Task: estimate the ML-DFT (r2SCAN) result for orthorhombic SnTa₃Zr₁₅As₉C₄ [#38].
Answer: vibrational Helmholtz free energy at 600 K -121 meV per atom

Q: What does ML-DFT (r2SCAN) give for tetragonal Sn₂Ca₃O₇ [#139] (300 K)?
A: The lattice thermal diffusivity α_L is 1.02 mm²/s.

Task: estimate the ML-r2SCAN+rVV10 and r2SCAN result for rhombohedral YFrS₂ [#166].
Answer: Froehlich coupling parameter of the electron polaron 1.85

Task: estimate the ML-hybrid DFT (HSE06) result for Bi4Mn4O17(O2) [P1].
Answer: optical refractive index 2.35

Task: estimate the ML-DFT (r2SCAN) result for tetragonal AlZnTiZr [#99].
Answer: ρ × λ (worst axis) 28.9 ×10⁻¹⁶ Ω m²

Task: estimate the ML-DFT (r2SCAN) result for monoclinic C₁₅H₆F₄INO [#4].
Answer: DOS effective mass m_d* of the conduction band 7.6 m0

Q: What does ML-DFT (r2SCAN) give for monoclinic Pt₃Zn₂Sr₂ [#12]?
A: The elastic constant C66 is 30.2 GPa.

Task: estimate the ML-DFT (r2SCAN) result for NaLaNb4O12 [I4/mmm].
Answer: Froehlich coupling parameter of the electron polaron 2.29